Estimated by a model fitted to DFT

Formula  Method  Remark  Work of separation [J/m²]
Pm-3m TmMg(110) on I41/a SrMoO4(001)  estimated r²SCAN+rVV10  this method failed a lab check: work of separation  1.68
WC-type ZrTe(10-11) deposited on monoclinic MgMoO4(010)  estimated r²SCAN+rVV10  this method failed a lab check: work of separation  0.97
P63/m Nb3Se4(10-10) on F-43m AlAs(110)  estimated r²SCAN+rVV10  this method failed a lab check: work of separation  0.93
orthorhombic VB(010) deposited on orthorhombic Nb2B3(010)  estimated r²SCAN+rVV10  -  5.86